## BaSrAlTaO6 (F-43m, #216)
ML-r2SCANh results
predicted band gap: 5.06 eV

## Zn2Sn3Se8 (P213)
ML-r2SCAN+rVV10 results
predicted band gap: 0.64 eV

## Sc12Ni5Al (Immm)
ML-r2SCAN results
predicted band gap: 0.00 eV

## Cs4U2AgSb6P2S6 (C2/m, #12)
ML-r2SCAN+rVV10 results
predicted band gap: 0.20 eV